Estimates, from a fitted model

Columns: ML-estimated energy gap [eV]; ML-estimated linear thermal expansion coefficient [10⁻⁶/K]; ML-estimated enthalpy of formation [eV/atom]; ML-estimated mean atomic volume [Å³]; ML-estimated thermal conductivity [W m⁻¹ K⁻¹]
NiNb₁.₉₅Ta₀.₀₅O₆, 2.85 8 -2.52 11.1 2.96
Cs₀.₁₆₄₈Ge₀.₅₇Cu₁.₈₉₅₂Zn₁.₀₂Si₀.₄₁Se₄, 1.65 11 -0.51 22 1.32
K₀.₂Rb₀.₈GaS₂, 3.48 22 -1.26 27 1.34
KTaN₂, 2.57 14 -1.02 17.6 6.7
Ca₆Zn₃Ga₄As₈P₂, 1.10 14 -0.83 22 1.65
SrIn2Se4, 2.38 14 -1.14 29 1.06
KNa₀.₀₉H₂.₉₁Se₂O₆, 4.86 33 -1.15 13.3 1.15
Tl2BiAgCl6, 2.46 24 -0.97 28 0.252
Ba₀.₅Sr₀.₅Ga₄Se₇, 2.65 11 -1.06 26 0.62
Cu0.97O0.03Cl (F-43m), 3.20 13 -0.71 20 0.73
GePt0.15O1.85, 3.40 7.7 -1.81 13.2 4.80
PrAl₃O₆, 6.13 7.7 -3.59 10.9 4.31
In₀.₉Al₀.₁Ag₁.₇₅Sb₅.₇₅Se₁₁, 0.98 18 -0.28 26 0.54
Hf(GeO₂)₂ (P4₂/mbc), 3.09 8 -2.36 15.1 2.71
Nd3Be2MoBr3O8, 3.07 12 -2.89 17.1 1.93
Ca5La3Nb4Br3O18, 3.80 13 -3.23 15.7 1.62
Ca₂ZnTeO₆, 4.27 11 -2.37 11.8 2.60
K2Zn0.4Hg0.6Te2, 2.11 28 -0.89 37 0.57
Pb2W0.9Mo0.1O5, 3.90 25 -1.73 17.1 1.09
SmO0.03N0.97, 1.37 9 -1.78 15.8 6.3
GaNb₄S₇.₆₈Se₀.₃₂, 0.12 10 -1.15 19.3 2.03
Al₀.₉₈B₀.₀₂N, 6.07 4.2 -1.63 10.3 48.8
Na₂MgSi₀.₉Sn₀.₁S₄, 3.77 22 -1.31 21 1.31
Cd₁₂Ge₁₇(Al₄O₂₉)₂, 4.30 6.3 -2.14 11.3 3.23